Properties predicted by machine learning (not simulated directly).

formula & theory & unrelaxed W$_{sep}$ [J m⁻²] \\
\hline
monolayer HfS$_{2}$ contacted by Sn(100) & ML-r2SCAN+rVV10 & 0.40 \\